Estimated by a model fitted to DFT

According to ML-HSE06, a single Mg atom replacing Si in the first coordination shell of Al occupying one C site in 4H-SiC has an energy released by the reaction Al_C(0) + Mg_Si(-1) → Al_C–Mg_Si(-1) of 1.53 eV. At the surrogate HSE06 level, a single Nb atom replacing La next to the Na interstitial in rhombohedral LaAlO3 in R-3c shows a binding energy of the complex formed via Nb_La(+1) + Na_i(+1) → Nb_La–Na_i(+2) of 0.19 eV.